Predictions of a model fitted to DFT for real and hypothetical materials

crystal & functional & electron Schottky barrier [eV] \\
\hline
Cu(111) coating on GaPO$_{4}$(01−12) (berlinite structure) & ML-r²SCAN+rVV10 with HSE06 band edges & 2.51 \\